Output of a DFT surrogate:

crystal  theory  remark  low-frequency dielectric constant
amorphous Te0.85S0.11Ga0.04  ML-r2SCAN  a learned potential made the glass  35.5
amorphous S0.57Ge0.22Se0.21  ML-r2SCAN  a learned potential made the glass  5.83
amorphous Ti0.97N0.03 (mass density 2.368 g cm⁻³)  ML-r2SCAN  a learned potential made the glass  16.3
amorphous Bi59Ta41 oxide  ML-r2SCAN  a learned potential made the glass  26.4
amorphous S0.67Ge0.17Te0.11Se0.05  ML-r2SCAN  a learned potential made the glass  7.36
amorphous Ge0.51Hf0.31Si0.18O2  ML-r2SCAN  a learned potential made the glass  8.5
amorphous Pb0.62Te0.38O1.38  ML-r2SCAN  a learned potential made the glass  19.6
amorphous Hf69La21Al10 oxynitride with 42% N  ML-r2SCAN  a learned potential made the glass  23.0
amorphous Zn83W17 oxide  ML-r2SCAN  a learned potential made the glass  14.0
amorphous Al0.86Zr0.14O1.57  ML-r2SCAN  a learned potential made the glass  10.5
amorphous Al0.41Ga0.29Ti0.19Si0.11O1.65  ML-r2SCAN  a learned potential made the glass  10.8
amorphous Ge47Si22Cu18Y13 oxide  ML-r2SCAN  a learned potential made the glass  8.3
amorphous silicon calcium yttrium oxynitride (Ca/(Si+Ca+Y) = 0.23, Y/(Si+Ca+Y) = 0.15, N/(N+O) = 0.47)  ML-r2SCAN  a learned potential made the glass  10.9
amorphous Ge0.42Se0.42Sb0.16  ML-r2SCAN  a learned potential made the glass  23.4
amorphous Zr0.71Sn0.29O2  ML-r2SCAN  a learned potential made the glass  20.3
amorphous Al49Hf36Ta15 oxide  ML-r2SCAN  a learned potential made the glass  14.0
amorphous Nb0.88Ge0.06Si0.06O2.44  ML-r2SCAN  a learned potential made the glass  20.4
amorphous Si0.7Na0.16Al0.14O1.69  ML-r2SCAN  a learned potential made the glass  4.92
amorphous Ga82Zn18 oxide  ML-r2SCAN  a learned potential made the glass  11.4
amorphous hafnium lanthanum oxynitride (La/(Hf+La) = 0.23, N/(N+O) = 0.46)  ML-r2SCAN  a learned potential made the glass  24.7
amorphous Ge0.51Ga0.37Si0.12O1.81  ML-r2SCAN  a learned potential made the glass  7.5
amorphous In0.69Sn0.31Ox  ML-r2SCAN  a learned potential made the glass  15.8
amorphous Pb0.66Ti0.34O1.34  ML-r2SCAN  a learned potential made the glass  23.0
amorphous Hf0.4P0.3Zr0.3O2.15  ML-r2SCAN  a learned potential made the glass  13.2
amorphous Si51Ni49 oxynitride with 20% N  ML-r2SCAN  a learned potential made the glass  7.7
amorphous lanthanum yttrium strontium zirconium oxynitride (Y/(La+Y+Sr+Zr) = 0.24, Sr/(La+Y+Sr+Zr) = 0.2, Zr/(La+Y+Sr+Zr) = 0.17, N/(N+O) = 0.29)  ML-r2SCAN  a learned potential made the glass  22.5
amorphous Te0.56Ge0.26Sb0.18  ML-r2SCAN  a learned potential made the glass  39.9
amorphous B0.79Ca0.21O1.4  ML-r2SCAN  a learned potential made the glass  6.08
amorphous silicon hafnium oxynitride (Hf/(Si+Hf) = 0.13, N/(N+O) = 0.16)  ML-r2SCAN  a learned potential made the glass  5.61
amorphous silicon boron oxynitride (B/(Si+B) = 0.37, N/(N+O) = 0.12)  ML-r2SCAN  a learned potential made the glass  3.96
amorphous silicon-carbon-nitrogen-hydrogen (36 at.% Si, 28 at.% C, 12 at.% N and 24 at.% H, mass density 2.510 g cm⁻³)  ML-r2SCAN  a learned potential made the glass  8.3
amorphous As41Sb8Te51  ML-r2SCAN  a learned potential made the glass  28.0